Surrogate-model predictions

With ML-r2SCAN+rVV10, we obtain for Nb5Te4(110) on a hexagonal Co(10-11) substrate a work of separation W_sep of 1.94 J m⁻².